compound  space group  functional  hole eff. mass [m0]
tetragonal Fe8Co3SnO16  P-4m2, tetragonal  ML-r2SCAN+U  3.6